C6H18FeN4Te3Sn (001) [P-1, no. 2] was studied in ML-r²SCAN+rVV10, where its tensile surface stress averaged over directions equals 0.04 N/m.

Ba2OS (201) [P4/nmm, no. 129] was studied in ML-r²SCAN+rVV10, where its tensile surface stress averaged over directions equals 0.63 N/m.

Within ML-r²SCAN+rVV10, TlAgSe (100) [P4/nmm, no. 129] is found to have a tensile surface stress averaged over directions of 0.13 N/m.

Within ML-r2SCAN, Zr2NiBi2 (10-14) [P63/mmc, no. 194] is found to have a tensile surface stress averaged over directions of 1.69 N/m.

TaMnPd14 (102) [P4/mmm, no. 123] was studied in ML-r2SCAN, where its tensile surface stress averaged over directions equals 1.96 N/m.

Within ML-r2SCAN, C12H14MoO3Si (01-1) [P-1, no. 2] is found to have a tensile surface stress averaged over directions of 0.06 N/m.

Within ML-r²SCAN+rVV10, the (210) surface of In4SbAs3 [P-43m] is found to have a tensile surface stress averaged over directions of 1.14 N/m.

LaCu2O4 (301) [C2/c, no. 15] was studied in ML-r2SCAN, where its tensile surface stress averaged over directions equals 1.11 N/m.

Within ML-r2SCAN, CaNi2AlF8 (001) [P2/m, no. 10] is found to have a tensile surface stress averaged over directions of 0.09 N/m.

The (100) surface of KGaCl4 [P21/c] was studied in ML-r2SCAN, where its tensile surface stress averaged over directions equals 0.09 N/m.

LaPdAl4 (112) [Cmcm, no. 63] was studied in ML-r2SCAN, where its tensile surface stress averaged over directions equals 1.07 N/m.

Within ML-r2SCAN, SiIrO4 (102) [Pbcm, no. 57] is found to have a tensile surface stress averaged over directions of 0.28 N/m.